Machine-learning estimates, not calculations

compound	theory	remark	result
orthorhombic Zr3AlN(001)/cubic LaPd3(110) junction	ML-predicted r2SCAN+rVV10	-	work of separation (WoS) 3.6 J m⁻²
TiSi2(021) [Cmcm]/orthorhombic Ca2Ge(100) junction	ML-predicted r2SCAN+rVV10	this method failed a lab check: work of separation	work of separation (WoS) 1.28 J m⁻²
cubic YbIn(100)/cubic K2Se(110) junction	ML-predicted r2SCAN+rVV10	this method failed a lab check: work of separation	work of separation (WoS) 0.82 J m⁻²
cubic NbO(100)/rhombohedral TeO3(10-11) junction	ML-predicted r2SCAN+rVV10	this method failed a lab check: work of separation	work of separation (WoS) 5.76 J m⁻²
Pm-3m ScPt(110) on R-3m Ba3As2O8(01-12)	ML-predicted r2SCAN+rVV10	this method failed a lab check: work of separation	work of separation (WoS) 1.26 J m⁻²
hexagonal Os(0001)/cubic Cu(110) junction	ML-predicted r2SCAN+rVV10	-	work of separation (WoS) 3.84 J m⁻²
tetragonal Ba2Nb5O9(001)/cubic Ge(111) junction	ML-predicted r2SCAN+rVV10	this method failed a lab check: work of separation	work of separation (WoS) 1.42 J m⁻²
cubic Au(111)/rhombohedral AlF3(0001) junction	ML-predicted r2SCAN+rVV10	this method failed a lab check: work of separation	work of separation (WoS) 0.31 J m⁻²
R-3m LiPb(11-20) on Fm-3m HfB12(100)	ML-predicted r2SCAN+rVV10	-	work of separation (WoS) 1.79 J m⁻²
tetragonal IrO2(100)/hexagonal CrSi2(10-10) junction	ML-predicted r2SCAN+rVV10	this method failed a lab check: work of separation	work of separation (WoS) 4.39 J m⁻²
cubic Mo3Ge(100)/cubic NdTe(100) junction	ML-predicted r2SCAN+rVV10	-	work of separation (WoS) 2.1 J m⁻²
La(111)/WSi2(110) interface	ML-predicted r2SCAN+rVV10	this method has passed no lab check, and failed one on pairs that react	interfacial cleavage energy 2.85 J m⁻²
P4/mcc NbTe4(100) on Fm-3m ThO2(111)	ML-predicted r2SCAN+rVV10	this method failed a lab check: work of separation	work of separation (WoS) 0.51 J m⁻²
Pnma ScAlO3(001) on Fm-3m Cs2TeCl6(110)	ML-predicted r2SCAN+rVV10	-	work of separation (WoS) 0.36 J m⁻²
cubic V(111)/monoclinic As2Te3(001) junction	ML-predicted r2SCAN+rVV10	this method failed a lab check: work of separation	work of separation (WoS) 3.89 J m⁻²
cubic HfN(100)/orthorhombic Ba2ZnSb2(010) junction	ML-predicted r2SCAN+rVV10	this method failed a lab check: work of separation	work of separation (WoS) 0.9 J m⁻²
tetragonal WSi2(001)/cubic YNi2(111) junction	ML-predicted r2SCAN+rVV10	-	work of separation (WoS) 3.57 J m⁻²
C2/c BiO2(100) on P-4m2 InGaP2(100) [zincblende (110)]	ML-predicted r2SCAN+rVV10	-	work of separation (WoS) 1.36 J m⁻²
rhombohedral LaAlO3(10-11)/hexagonal BeO(0001)B junction	ML-predicted r2SCAN+rVV10	-	work of separation (WoS) 1.96 J m⁻²
Pm-3m TmIn3(110) on Cmcm Pd3Te2(010)	ML-predicted r2SCAN+rVV10	-	work of separation (WoS) 2.3 J m⁻²
P63/mmc Ti3AlC2(0001) on I4/mcm Hf2Si(211)	ML-predicted r2SCAN+rVV10	-	work of separation (WoS) 4.02 J m⁻²
Pm-3m Sc3InN(110) on Im-3m W(110)	ML-predicted r2SCAN+rVV10	-	work of separation (WoS) 2.79 J m⁻²
trigonal TiSe2(0001)/cubic Li(110) junction	ML-predicted r2SCAN+rVV10	-	work of separation (WoS) 1.9 J m⁻²
cubic CsF(100)/rhombohedral MoS2(0001) junction	ML-predicted r2SCAN+rVV10	-	work of separation (WoS) 0.25 J m⁻²